Estimated by a model fitted to DFT

ML-predicted r2SCAN predicts that F-site I with an adjacent F vacancy in charge state -1 in CaF2 (fluorite-type) has an activation energy for migration of 2.82 eV.

ML-predicted r2SCAN predicts that Cr in interstitial configuration, q = +1 in CdTe (F-43m) (zinc-blende) has a migration enthalpy of 0.52 eV.

ML-predicted HSE06 gives interstitially diffusing Br carrying total charge +3 in SnO2 (rutile) a migration barrier of 1.16 eV.

ML-predicted r2SCAN predicts that substitutional Hf on the N sublattice diffusing with a N vacancy in rock-salt ZrN has a rate-limiting migration barrier of 3.95 eV.

ML-predicted HSE06 predicts that substitutional P on the O sublattice diffusing with a O vacancy carrying total charge -1 in Y2O3 (Ia-3) (bixbyite) has a migration energy of 2.92 eV.

surrogate HSE06 predicts that the 0 state of As_int in C (Fd-3m) (diamond-cubic) has a migration energy of 3.98 eV.

ML-predicted r2SCAN predicts that vacancy-mediated Mn diffusion in SiC (P63mc) (4H, on C's site, paired with a vacancy of C, charge +1) has a migration enthalpy of 5.43 eV.

surrogate r2SCAN predicts that the -2 state of interstitial S atoms in ZnSe (zinc-blende) has a diffusion barrier of 1.16 eV.

estimated HSE06 predicts that W interstitial in the +4 charge state in Y3Al5O12 (garnet) has a migration barrier of 1.78 eV.

surrogate r2SCAN predicts that the +5 state of As on interstitial sites in LaAlO3 (rhombohedral) has a migration barrier of 2.79 eV.

surrogate HSE06 predicts that Zn atom at an interstitial site in charge state 0 in tetragonal SrTiO3 has a migration barrier of 1.17 eV.

ML-predicted HSE06 gives mobile interstitial Se with charge 0 in HfSiO4 (I41/amd) (zircon-type) a hopping barrier for long-range diffusion of 0.41 eV.

ML-r2SCAN predicts that the +2 state of Co_i in orthorhombic YF3 has a migration barrier of 1.62 eV.

estimated HSE06 predicts that Cl(i) with charge +3 in TiO2 (I41/amd) (anatase) has a migration energy of 1.39 eV.

ML-predicted r2SCAN gives sodium migration by the interstitial mechanism in YOF (R-3m) (rhombohedral, charge +1) a migration barrier of 1.97 eV.

estimated r2SCAN gives mobile interstitial Zr with charge +4 in Sc2O3 (Ia-3) (bixbyite) a migration barrier of 2.22 eV.